ML-DFT (r2SCAN) gives SnNiBa (Imm2) a permittivity at 633 nm (ε2) of 12.8.
ML-r2SCAN shifted to the HSE06 gap gives PbCdZnF6 (P-31c) a direct absorption at 589 nm of 0.0 per μm.
ML-DFT (r2SCAN) predicts that ZnAg9Mg2 (P4/mmm) has a reflectance (650 nm) of 93.0 %.
ML-r2SCAN+U predicts that Zn2Mg3O2(VO4)2 (P-1) has a lead of parallel spins over the best other order of -1 meV per magnetic atom.